Surrogate-model predictions

V$_3$Sn(110) deposited on V$_2$C(010) was studied in ML-predicted r2SCAN+rVV10, where its work of separation equals 6.1 J/m². K$_2$Te(111) deposited on ZnO(11$\bar{2}$0) was studied in ML-predicted r2SCAN+rVV10, where its work of separation equals 0.5 J/m². Within ML-predicted r2SCAN+rVV10, NbB(111) deposited on ZnF$_2$(101) (remark: this method failed a lab check: work of separation) is found to have a work of separation of 1.8 J/m². La(111) on C-ended WC(0001) (tungsten carbide structure) was studied in ML-predicted r2SCAN+rVV10 (remark: this method has passed no lab check, and failed one on pairs that react), where its work of separation equals 5.3 J/m². Within ML-predicted r2SCAN+rVV10, ThSe(100) deposited on Ti$_6$Ge$_5$(010) is found to have a work of separation of 2 J/m². CsCl(100) deposited on NaErS$_2$(10$\bar{1}$4) was studied in ML-predicted r2SCAN+rVV10, where its work of separation equals 0.4 J/m². P-6m2 MoC(10-10) on Pnma Sr2Sn(100) was studied in ML-predicted r2SCAN+rVV10 (remark: this method failed a lab check: work of separation), where its work of separation equals 1.5 J/m². Na(100) deposited on cubic GeTe(100) was studied in ML-predicted r2SCAN+rVV10 (remark: this method failed a lab check: work of separation), where its work of separation equals 0.8 J/m². Within ML-predicted r2SCAN+rVV10, Pm-3m LiTl(100) on P42/mnm RuO2(100) is found to have a work of separation of 2.5 J/m². Within ML-predicted r2SCAN+rVV10, NdRhO$_3$(001) deposited on KHoS$_2$(10$\bar{1}$4) is found to have a work of separation of 1.1 J/m². Within ML-predicted r2SCAN+rVV10, I41md TaAs(101) on Fm-3m Cu(111) is found to have a work of separation of 2.6 J/m². an Ir(001) coating on Si$_3$N$_4$(10$\bar{1}$0) (α-silicon nitride type) was studied in ML-predicted r2SCAN+rVV10 (remark: this method failed its lab check), where its work of separation equals 3.2 J/m². CuSe$_2$(001) deposited on YOF(01$\bar{1}$2) was studied in ML-predicted r2SCAN+rVV10 (remark: this method failed a lab check: work of separation), where its work of separation equals 0.5 J/m². Within ML-predicted r2SCAN+rVV10, an Au(111) coating on α-MoB-structured WB(110) (remark: this method has passed no lab check, and failed one on pairs that react) is found to have a work of separation of 2.4 J/m². PtAl(110) deposited on NiS(02$\bar{2}$1) was studied in ML-predicted r2SCAN+rVV10, where its work of separation equals 1.9 J/m². Cu$_2$GeTe$_3$(101) deposited on TaTe$_2$(20$\bar{1}$) was studied in ML-predicted r2SCAN+rVV10, where its work of separation equals 0.5 J/m². Fe(100) deposited on rhombohedral MoS$_2$(0001) was studied in ML-predicted r2SCAN+rVV10 (remark: this method failed a lab check: work of separation), where its work of separation equals 1.7 J/m². Within ML-predicted r2SCAN+rVV10, Pnma CaSnO3(100) on Fm-3m Rb2S(110) is found to have a work of separation of 1 J/m². β-Co(100) deposited on polar orthorhombic ZrO$_2$(100) was studied in ML-predicted r2SCAN+rVV10 (remark: this method failed a lab check: work of separation), where its work of separation equals 1.8 J/m². Bi(0001) on LiYF4(112) (scheelite structure) was studied in ML-predicted r2SCAN+rVV10 (remark: this method failed a lab check: a work of adhesion's change between two substrates), where its work of separation equals 0.2 J/m². Within ML-predicted r2SCAN+rVV10, Cu$_3$Au(100) deposited on Ca$_2$Al$_2$O$_5$(110) (remark: this method failed a lab check: work of separation) is found to have a work of separation of 1.3 J/m². Within ML-predicted r2SCAN+rVV10, Cu(100) deposited on hexagonal Co(0001) is found to have a work of separation of 3.5 J/m². Within ML-predicted r2SCAN+rVV10, P-3m1 Ag2F(01-11) on R-3m Y2C(0001) is found to have a work of separation of 3.9 J/m². Within ML-predicted r2SCAN+rVV10, a Ce(001) coating on Re-terminated rhenium diboride-structured ReB$_2$(0001) (remark: this method has passed no lab check, and failed one on pairs that react) is found to have a work of separation of 3.8 J/m². Within ML-predicted r2SCAN+rVV10, Ni$_3$Si(110) deposited on Y$_3$Ge$_5$(001) is found to have a work of separation of 3.6 J/m². Within ML-predicted r2SCAN+rVV10, P4132 Nb3Al2C(110) on P4/mmm FeNi(100) is found to have a work of separation of 3.9 J/m². Within ML-predicted r2SCAN+rVV10, I41/amd Sn(101) on Fd-3m C(111) (remark: this method failed a lab check: work of separation) is found to have a work of separation of 3.3 J/m². Within ML-predicted r2SCAN+rVV10, Pd$_4$Se(001) deposited on LiBr(100) (remark: this method failed a lab check: work of separation) is found to have a work of separation of 0.8 J/m². MgSiAs$_2$(101) deposited on AgAlO$_2$(10$\bar{1}$0) was studied in ML-predicted r2SCAN+rVV10, where its work of separation equals 1.2 J/m². Within ML-predicted r2SCAN+rVV10, CsHgF$_3$(110) deposited on Rb$_2$Se(110) is found to have a work of separation of 0.8 J/m². AgInS$_2$(110) deposited on Sc$_2$Te$_3$(001) was studied in ML-predicted r2SCAN+rVV10, where its work of separation equals 1 J/m². TiH$_2$(101) deposited on hexagonal MoS$_2$(0001) was studied in ML-predicted r2SCAN+rVV10 (remark: this method failed a lab check: work of separation), where its work of separation equals 1.3 J/m².